# ML estimates (not calculations)

At the ML-r²SCAN level, Ga2Sn2S5 in Pna21 shows an electron effective mass m* of 0.70 m0.
According to ML-r2SCAN+U, Ni$_3$Cr$_2$O$_6$ in C2/m has an electron effective mass m* of 3.8 m0.
At the ML-r²SCAN level, LiZn(SeO$_4$)F in Pnma shows an electron effective mass m* of 0.53 m0.
According to ML-r2SCAN+rVV10, Cs$_2$ReI$_6$ in Fm$\bar{3}$m has an electron effective mass m* of 1.24 m0.
According to ML-r2SCAN+rVV10, CsBaCuBr4 in P21/m has an electron effective mass m* of 0.40 m0.
According to ML-r²SCAN, LiCd$_2$AlF$_8$ in Cmmm has an electron effective mass m* of 0.57 m0.
According to ML-HSE06 with spin-orbit coupling where it matters, over all directions, SrCaBiSbO$_6$ in P1 (carriers: electrons) has an electron effective mass m* of 0.64 m0.
According to ML-r²SCAN, Sr$_3$LaYSe$_2$O$_{12}$ in P1 has an electron effective mass m* of 0.78 m0.
At the ML-r²SCAN level, Ca2Ge3O8 in C2/m shows an electron effective mass m* of 0.40 m0.
At the ML-r²SCAN level, Rb$_2$CaPbO$_4$ in I$\bar{4}$ shows an electron effective mass m* of 0.55 m0.
According to ML-r²SCAN, BaGa3Cu2F17 in I422 has an electron effective mass m* of 17.8 m0.
At the ML-r²SCAN level, NaInGe$_2$O$_6$ in C2/c shows an electron effective mass m* of 0.35 m0.